According to ML-DFT (r2SCAN), Sr3BeSiN4 (Pnna) has an effective mass of a hole (m*h) of 1.79 m_0.
According to ML-r2SCAN+rVV10, Er5Sb4Se (Immm) has a shear modulus of 46.5 GPa.